Surrogate-model predictions

polar orthorhombic HfO2, complex of Si substituting for Hf and a single C atom replacing Hf at nearest-neighbour separation
functional: estimated HSE06
binding energy (positive if they attract) (between neutral defects): 1.23 eV

silicon, one Ga atom in place of a host Si atom paired with Pd on the Si sublattice at nearest-neighbour distance
functional: estimated HSE06
binding energy of the -1 complex: 0.38 eV

α-quartz SiO2, Sr-on-Si substitution and a single Cu interstitial side by side
functional: ML-HSE06
stabilization energy of the pair in Sr_Si(0) + Cu_i(+1) → Sr_Si–Cu_i(+1): 2.77 eV

α-Al2O3, Fe on Al's site next to Sb on Al's site
functional: ML-estimated HSE06
pair binding energy for a Fermi level at the conduction band's bottom: -0.4 eV

InGaZnO4 [P2/m], complex of Ca substituting for Ga and Sn on the In site, an ordered alloy
functional: ML-HSE06
binding energy with the Fermi level at the conduction band's bottom: 0.36 eV

4H-SiC [P63mc], complex of Bi in place of one C atom and Ti substituting for Si
functional: ML-predicted HSE06
association energy for Bi_C(+1) + Ti_Si(0) → Bi_C–Ti_Si(+1): 0.75 eV

wurtzite GaN, nearest-neighbour configuration of the V_Ga defect and N at an interstitial site
functional: ML-estimated HSE06
stabilization energy of the pair in v_Ga(-1) + N_i(+1) → v_Ga–N_i(0): 4.23 eV

wurtzite AlN, single Zn atom replacing Al directly beside Cl at an interstitial site
functional: estimated HSE06
binding energy, neutral complex from neutral partners: 3.4 eV